Learned estimates of DFT results for known or invented materials

At the ML-HSE level, Ta2IrGe (P21/m) shows an estimated VBM–CBM gap of 0.0 eV.
At the ML-r²SCAN level, crystalline W3HfC4 on amorphous HfSiO4 (remark: a learned potential made the glass) shows a rigid work of separation of 1.2 J/m².